Surrogate-model predictions

The silver-yttrium pair (Ag_Al–Y_Al) in α-Al2O3 was studied in ML-predicted hybrid DFT (HSE06), where its binding energy (positive if they attract) (Fermi level at mid-gap) equals 0.23 eV.
Within ML-estimated DFT (r2SCAN), Zr migration by the interstitial mechanism in ZnO in P63mc (wurtzite, charge +2) is found to have a migration barrier of 1.18 eV.
The aluminum-hydrogen pair (Al_In–H_i) in cubic In2O3 was studied in surrogate hybrid DFT (HSE06), where its binding energy (positive if they attract) (Al_In(0) + H_i(+1) → Al_In–H_i(+1)) equals 0.23 eV.
The selenium-hydrogen pair (Se_C–H_i) in 4H-SiC was studied in ML-predicted hybrid DFT (HSE06), where its binding energy (positive if they attract) (Se_C(0) + H_i(-1) → Se_C–H_i(-1)) equals 0.52 eV.
Within surrogate hybrid DFT (HSE06), the beryllium-carbon pair (Be_Ga–C_i) in zincblende GaSb is found to have a binding energy (positive if they attract) (Fermi level at mid-gap) of 0.5 eV.
Within ML-estimated hybrid DFT (HSE06), the boron-boron pair (B_In–B_In) in zincblende InP is found to have a binding energy (positive if they attract) (B_In(0) + B_In(0) → B_In–B_In(0)) of -0.24 eV.
Within surrogate hybrid DFT (HSE06), the lutetium-oxygen pair (Lu_Hf–O_i) in monoclinic HfO2 in No. 14 (remark: shallow levels aren't counted) is found to have a transition level above valence band (0/-1) of 1.22 eV.
Within surrogate hybrid DFT (HSE06), the boron-gallium pair (B_Ge–Ga_Ge) in rutile GeO2 is found to have a binding energy (positive if they attract) (Fermi level at the conduction band's bottom) of -0.27 eV.